Estimates, from a fitted model

Columns: ML-estimated energy gap [eV]; ML-estimated total thermal conductivity [W/(m K)]; ML-estimated melting point [K]; ML-estimated shear modulus [GPa]
RbInN$_{3.2}$Br$_{0.8}$O$_{12}$ 4.2 1.29 640 11.2
CsLaCuS3 2.1 0.84 1300 17.8
Fd-3m Zn(LaO$_{2}$)$_{2}$ 4.3 2.85 1900 51
KScZn$_{2}$Cl$_{2}$O$_{3}$ 5.4 2.39 1300 19.6
P-421c Na4Sn0.95Ge0.05Se4 2.2 0.84 950 9.3
Ba$_{2}$Mg$_{0.95}$Zn$_{0.05}$MoO$_{6}$ 2.7 3.83 2100 79
K$_{1.96}$Pb$_{0.04}$H$_{2}$SeCl$_{4}$O$_{2}$ 3.6 0.70 490 6.0
Ba$_{3}$Mn$_{2}$Si$_{6}$Br$_{1.8}$O$_{16.2}$ 4.8 1.71 1500 37.0
Zr$_{0.23}$Hf$_{0.77}$O$_{2}$ 5.3 4.57 2800 103
KPH$_{6}$NO$_{4}$F 6.6 0.78 630 11.9
In$_{1.9}$Sb$_{0.1}$SnSe$_{3}$ 1.2 0.68 950 16.8
CsBa$_{0.02}$Hg$_{0.98}$AsSe$_{3}$ 1.8 0.346 750 8.7
Cs$_{2}$AsAuO$_{4}$ 3.1 1.02 990 9.6
Ge$_{0.0798}$Sn$_{0.9172}$Se 0.8 1.00 950 17.7
In$_{2}$Ge$_{0.8}$Si$_{1.2}$O$_{7}$ 4.7 4.42 1800 65
NiMo$_{2}$S$_{2}$N$_{2}$O$_{8}$ 2.5 2.56 920 23.0